Machine-learning estimates, not calculations

| formula | symmetry | system | functional | migration barrier [eV] |
|---|---|---|---|---|
| SiC | F-43m | interstitial phosphorus (P_i) diffusion, 3C, 5+ charge state | ML-DFT-HSE06 | 3.98 |